Surrogate-model predictions for materials that may not exist

Crystal; Space group; Theory; mdh* [m₀]
Fr2In2Se3; C2/m; ML-r²SCAN+rVV10; 1.40
NiKBO3; P213; ML-r²SCAN+U; 20.6
Be3MgY8Se16; Fd-3m; ML-r2SCAN; 2.26
Ga6CaBa2Te12; Cccm; ML-r²SCAN+rVV10; 1.28
Zn5Rb10Si2Ge3S20; P-1; ML-r²SCAN+rVV10; 6.1
RaBOF3; P1; ML-r2SCAN; 12.6
U2CeCs3O9; P3m1; ML-r²SCAN+U; 25.1
SnCo2O4; Imma; ML-r²SCAN+U; 4.8